# Approximate values from a learned model (not calculations)

1. Re(0001)/Zr-terminated CaZrO3(010) interface: ML-r2SCAN+rVV10 with HSE06 band edges n-type Schottky barrier 2.17 eV
2. V3W/a-Al2O3 interface: ML-r2SCAN meta-GGA (remark: a learned potential made the glass; this method failed a lab check) effective work function 3.87 eV
3. Mg2SiO4(100) (Pnma)/SnO2(110) (P4_2/mnm): ML-r2SCAN+rVV10 with HSE06 band edges hole barrier from Mg2SiO4 into SnO2 0.42 eV
4. InS in Pnnm, interstitial H: an ML model of the study of a defect (r2SCAN, against HSE06's band edges) (remark: further charges may be stable) formation energy of the defect with the Fermi level at mid-gap, under growth conditions that favour it 1.26 eV
5. a-Bi0.77Ge0.17Si0.06O1.615: ML-r2SCAN meta-GGA (remark: a learned potential made the glass) εs 22.5
6. MgSe/InP on InAs(001): ML-HSE06 with spin–orbit coupling (remark: this method failed a lab check) electron barrier from MgSe into InP -0.91 eV
7. kiddcreekite (Cu6SnWS8), Cu–Sn exchange defect, charge: 0: ML-r2SCAN meta-GGA energy cost of swapping two nearby atoms 2.31 eV
8. Pt7Cu on ZnO(0001): ML-r2SCAN meta-GGA interfacial energy γ 1.39 J/m^2
9. SrSn(BO3)2 in No. 225, T = 300 K: ML-r2SCAN meta-GGA monoisotopic lattice thermal conductivity 7.8 W m-1 K-1
10. a-Dy0.7Pd0.3O1.65 deposited on single-layer MoS2: ML-r2SCAN with hybrid band edges (remark: a learned potential made the glass; this method failed a lab check; 4f levels left out) electron tunneling barrier 2.01 eV
11. Zr3Cu4Si2/SiGe(110) metal-semiconductor junction: ML-r2SCAN with HSE06 band edges (remark: this method failed a lab check) n-type Schottky barrier 0.50 eV
12. BaIr/a-SiO2 interface: ML-r2SCAN meta-GGA (remark: a learned potential made the glass; this method failed a lab check) effective work function 2.83 eV
13. two-layer CuC2NH2Br: ML-r2SCAN+rVV10 (remark: this method failed a lab check) work of separation W_sep 0.269 J/m^2
14. Hf14CN in No. 156: ML-r2SCAN meta-GGA enthalpy of formation -0.38 eV atom⁻¹
15. Bi2Te3(0001) (R-3m) covered by Li(111) (Im-3m): ML-r2SCAN+rVV10 (remark: this method failed a lab check) W_sep 1.32 J/m^2
16. crystalline Os/a-ZrO2 interface, with 2 interfacial O atoms per nm²: ML-r2SCAN meta-GGA (remark: a learned potential made the glass; this method failed a lab check) effective work function 4.77 eV
17. a-Al0.59Si0.41OxNy (N/(N+O) = 0.33): ML-r2SCAN meta-GGA (remark: a learned potential made the glass) formation energy E_f -2.35 eV atom⁻¹
18. Fe(110) (Im-3m) contact to BaGeO3(001) (P2_12_12_1): ML-r2SCAN+rVV10 with HSE06 band edges (remark: this method failed a lab check) n-type Schottky barrier 0.65 eV
19. C8H6CuN8 in No. 15: ML-r2SCAN+rVV10 mh* 13.1 m₀
20. amorphous C52H48 at 2.018 g/cm³: ML-r2SCAN+rVV10 (remark: a learned potential made the glass) ΔEf 0.15 eV atom⁻¹
21. MnIn6FeCo2 in No. 38, (0 1 0) surface: ML-RPBE carbon adsorption energy calculated with the RPBE functional 2.66 eV
22. Ta3FeN4O2 in No. 61: ML-r2SCAN meta-GGA mh* 6.4 m₀
23. La2MgTiO6 in P21/c, P on La's site: ML-HSE06 hybrid DFT (remark: further charges may be stable) E(1+/0) - E_VBM 3.29 eV
24. NpNi2Ge2 in No. 139: ML-r2SCAN meta-GGA compression modulus 125 GPa